Properties predicted by machine learning for known or invented materials:

| compound | symmetry | case | method | remark | result |
|---|---|---|---|---|---|
| Y8Zr3Sc21Au32 (10-14) surface | R-3m | - | ML-r²SCAN | - | specific surface energy 1.3 J/m^2 |
| silver selenide | P4_32_12 | V_{Ag} | ML-HSE | further charges may be stable | charge-state transition level (0/−) referenced to the VBM 0.0 eV |